Machine-learning estimates, not calculations

crystal & functional & remark & work of separation [J/m²] \\
\hline
TiIr₃(110) [Pm3̄m] on an Y₂Si₂O₇(110) [C2/m] substrate & estimated r2SCAN+rVV10 & this method failed a lab check: work of separation & 1.4 \\
BaS₃(100) [P4̄2₁m] on a CsICl₂(112̄0) [R3̄m] substrate & estimated r2SCAN+rVV10 & - & 0.3 \\
YNi₂(100) [Fd3̄m] on a Ni(110) [Fm3̄m] substrate & estimated r2SCAN+rVV10 & - & 3.9 \\
PdSi(101) [Pnma] on a Ru₂B₃(101̄0) [P6₃/mmc] substrate & estimated r2SCAN+rVV10 & - & 3.1 \\
CdS(0001)B [P6₃mc] on a Sb₂Te₂Se(0001) [R3̄m] substrate & estimated r2SCAN+rVV10 & - & 0.3 \\
IrGe₄(101̄1) [P3₁21] on a CaTe(100) [Fm3̄m] substrate & estimated r2SCAN+rVV10 & this method failed a lab check: work of separation & 0.8 \\
HfB₂(101̄1) [P6/mmm] on an In(110) [I4/mmm] substrate & estimated r2SCAN+rVV10 & - & 1.8 \\
Ti₂InN(0001) [P6₃/mmc] on a BaS(100) [Fm3̄m] substrate & estimated r2SCAN+rVV10 & this method failed a lab check: work of separation & 1.3 \\
BiFeO₃(112̄0) [R3c] on a ZnAl₂O₄(110) [Fd3̄m] substrate & estimated r2SCAN+rVV10 & - & 3.2 \\
TbMg(100) [Pm3̄m] on a PrOBr(001) [P4/nmm] substrate & estimated r2SCAN+rVV10 & this method failed a lab check: work of separation & 0.7 \\
ThSe₂(101) [Pnma] on a GaSb(110) [F4̄3m] substrate & estimated r2SCAN+rVV10 & - & 0.5 \\
NbP(001) [I4₁md] on a WSe₂(0001) [P6₃/mmc] substrate & estimated r2SCAN+rVV10 & this method failed a lab check: work of separation & 1.5 \\
YPO₄(100) [I4₁/amd] on a Th₂N₂Te(101) [I4/mmm] substrate & estimated r2SCAN+rVV10 & - & 0.8 \\
Cmc21 Al4CO4(010) on I41/amd ZrSiO4(110) & estimated r2SCAN+rVV10 & - & 1.4 \\
Fe₄N(110) [Pm3̄m] on a Mg₂Si(111) [Fm3̄m] substrate & estimated r2SCAN+rVV10 & this method failed a lab check: work of separation & 2.2 \\
KCl(100) [Fm3̄m] on a ZrO₂(111) [Fm3̄m] substrate & estimated r2SCAN+rVV10 & - & 0.3 \\
LaCu₂(101̄1) [P6/mmm] on a ZnO(101̄0) [P6₃mc] substrate & estimated r2SCAN+rVV10 & this method failed a lab check: work of separation & 2.4 \\
Fd-3m LiGa(110) on Pa-3 PdAs2(110) & estimated r2SCAN+rVV10 & - & 1.6 \\
Ta₂B(001) [I4/mcm] on a CaNb₂O₄(100) [Pbcm] substrate & estimated r2SCAN+rVV10 & this method failed a lab check: work of separation & 1.9 \\
Ga(100) [Cmce] on a CaMg₂As₂(0001) [P3̄m1] substrate & estimated r2SCAN+rVV10 & this method failed a lab check: work of separation & 1 \\
Pbcn V2C(110) on I4/m Ti5Te4(100) & estimated r2SCAN+rVV10 & - & 2.3 \\
I4/mcm Zr2Ni(110) on C2/m Sc2Si2O7(110) & estimated r2SCAN+rVV10 & this method failed a lab check: work of separation & 1.8 \\
HfB₂(112̄0) [P6/mmm] on a LiC(011) [Immm] substrate & estimated r2SCAN+rVV10 & this method failed a lab check: work of separation & 1.9 \\
Si(110) [Fd3̄m] on a RbCl(110) [Fm3̄m] substrate & estimated r2SCAN+rVV10 & - & 0.3 \\
SrPd₂(111) [Fd3̄m] on a NbIr₃(110) [Pm3̄m] substrate & estimated r2SCAN+rVV10 & - & 2.8 \\
CaAg(111) [Cmcm] on a Hf(101̄1) [P6₃/mmc] substrate & estimated r2SCAN+rVV10 & - & 2.2 \\
I4/mcm Ir3Si(001) on P21/m NbSe3(001) & estimated r2SCAN+rVV10 & - & 2 \\
ZrN(100) [Fm3̄m] on a TlInSe₂(110) [I4/mcm] substrate & estimated r2SCAN+rVV10 & this method failed a lab check: work of separation & 1.3 \\
FeSe₂(001) [Pnnm] on a Ba₃In₂O₆(001) [I4/mmm] substrate & estimated r2SCAN+rVV10 & - & 0.6 \\
Lu(101̄0) [P6₃/mmc] on a ZrRh₃(110) [Pm3̄m] substrate & estimated r2SCAN+rVV10 & - & 5 \\
P6/mmm LaGa2(0001) on Pnnm Bi2O2S(110) & estimated r2SCAN+rVV10 & this method failed a lab check: work of separation & 2.8 \\
HfH₂(101) [I4/mmm] on a LuIr₂(100) [Fd3̄m] substrate & estimated r2SCAN+rVV10 & - & 3 \\